To the reader: each result here is what a machine-learned model estimates the named functional would give, not a calculation or measurement. Some random noise has been added.

Density functional theory with surrogate r2SCAN puts the best-site segregation energy for interstitial Sc at the buried interface of BaGe6-covered Si(110) (remark: an idealized interface) at -2.3 eV.
As for an interstitial Ru atom at the ZrSi2/SiGe(001) interface (remark: an idealized interface), the interface segregation energy (lowest-energy interface site minus semiconductor bulk site) with surrogate r2SCAN comes out at about -3.40 eV.
For an interface between Ti3Rh5 and Si(110) containing interstitial Cr (remark: an idealized interface), surrogate r2SCAN gives the segregation energy as -2.0 eV.
In surrogate r2SCAN, the best-site segregation energy (interface minus semiconductor interior) associated with the Zr6FeAl2 (relaxed from COD 8104156)/Si(001) interface with one Sn atom in place of a host Si atom (remark: an idealized interface) is about -0.3 eV.
Within the surrogate r2SCAN approximation, the interface segregation energy (lowest-energy interface site minus semiconductor bulk site) for the Zr interstitial at the junction of TiCu (relaxed from COD 1524654) and Si(001) (remark: an idealized interface) takes the value -3.13 eV.
With exchange and correlation described by surrogate r2SCAN, the segregation energy per atom (most stable interface position minus a position inside the semiconductor) for an extra Nb atom between lattice sites at the interface between PtGe2 and Si(001) (remark: an idealized interface) is -1.9 eV.
In surrogate r2SCAN, the segregation energy per atom (most stable interface position minus a position inside the semiconductor) associated with the Nb3Ge/Si(001) heterointerface hosting one Se atom in place of a host Si atom (remark: an idealized interface) is about -1.7 eV.
For the segregation energy (negative when the best interface site is more stable than a site inside the semiconductor) of an interstitial C atom at the SiGe(001) face beneath a layer of Ti (remark: an idealized interface), surrogate r2SCAN yields -3.00 eV.
The surrogate r2SCAN number for the dopant segregation energy (positive if the dopant prefers the semiconductor interior to every interface site) of Be at a site normally held by Si at an interface site in the Re/Si(111) stack (remark: an idealized interface) is -1.7 eV.
With exchange and correlation described by surrogate r2SCAN, the segregation energy for Sb at a site normally held by Si at the Si(111) face beneath a layer of NbAu2 (remark: an idealized interface) is -1.19 eV.
